Estimates, from a fitted model

# ML-estimated total thermal conductivity [W/(m K)]; ML-estimated Debye temperature [kelvins]; ML-estimated formation enthalpy [eV/atom]; ML-estimated linear coefficient of thermal expansion [10⁻⁶/K]; ML-estimated volume per atom [Å³/atom]
Mn(HF)₂: 3.6, 410, -1.81, 16, 10.30
BaPdO3: 3.8, 290, -1.72, 11, 14.45
Cs₀.₈Rb₀.₂I: 0.76, 120, -1.79, 48, 47.6
CrCl₄: 1.6, 190, -1.09, 26, 24.1
Ni2Ge: 22, 340, -0.31, 15, 11.61
Li₃Co₂TaO₆: 2.1, 490, -2.24, 15, 9.51
Ce₆Zr₆Si₂O₂₅: 2.4, 470, -3.78, 7.4, 13.30
CrRbS₂ (R3m): 2.1, 320, -1.16, 14, 21.2
RbAg₅Te₃ (P4₂/mnm): 0.19, 140, -0.34, 27, 26.7
Rb₂AgBr₃: 0.53, 140, -1.53, 34, 35.0
Rb₃P₀.₀₅As₀.₉₅: 0.63, 140, -0.42, 40, 42.4
Yb₀.₁₅Sc₀.₈₅BO₃: 9, 630, -3.36, 3.8, 10.51
Ge₀.₉₅Ti₀.₀₅: 7.0, 340, -0.01, 10, 21.3
IF (iodine monofluoride): 1.2, 140, -0.87, 42, 25.2
Bi₂Rh₃.₃₂₅Ir₀.₁₇₅S₂: 2.8, 200, -0.39, 12, 18.89
YFeSb: 3.9, 280, -0.70, 13, 21.4
Sb₀.₀₅Bi₀.₉₅ClO: 1.0, 200, -1.35, 20, 18.80
ScAgS₂: 1.4, 260, -1.43, 13, 19.86
NaSmNi₂: 23, 210, -0.13, 19, 20.9
CsPrO2: 1.7, 270, -2.83, 13, 20.4
CrSnTe₃: 1.2, 180, -0.31, 13, 28.8
Ca0.53Sr0.47F2: 4.4, 430, -4.24, 19, 14.79
CdBrF: 1.6, 200, -1.73, 22, 20.4
Si₃CuP₄: 10, 520, -0.28, 5.8, 18.15